Surrogate-model predictions

{"formula": "monoclinic ZrO2", "sg": "No. 14", "case": "tantalum-titanium pair (Ta_{Zr}–Ti_{Zr})", "xc": "surrogate HSE06", "remark": "shallow levels aren't counted", "transition level above valence band (+2/+1) [eV]": 0.21}
{"formula": "beta-Ga2O3", "case": "selenium-tungsten pair (Se_{O}–W_{Ga})", "xc": "ML-estimated HSE06", "remark": "shallow levels aren't counted", "transition level above valence band (+5/+3) [eV]": 0.66}
{"formula": "m-HfO2", "case": "iodine-phosphorus pair (I_{O}–P_{Hf})", "xc": "ML-estimated HSE06", "remark": "shallow levels aren't counted", "transition level above valence band (+2/0) [eV]": 3.83}
{"formula": "4H-SiC", "sg": "No. 186", "case": "fluorine-nitrogen pair (F_{i}–N_{i})", "xc": "ML-estimated HSE06", "remark": "shallow levels aren't counted", "transition level above valence band (0/-1) [eV]": 2.01}
{"formula": "α-Al2O3", "sg": "No. 167", "case": "niobium-niobium pair (Nb_{Al}–Nb_{Al})", "xc": "ML-estimated HSE06", "remark": "shallow levels aren't counted", "transition level above valence band (0/-1) [eV]": 6.76}
{"formula": "bixbyite In2O3", "sg": "Ia-3", "case": "Ca on In's site next to Ca on In's site", "xc": "ML-predicted HSE06", "remark": "shallow levels aren't counted", "transition level above valence band (-1/-2) [eV]": 1.41}